Machine-learning estimates, not calculations

m-HfO2, F_O-C_i pair by ML-predicted HSE06 (remark: shallow levels aren't counted) -> transition level above valence band (+2/+1) 2.8 eV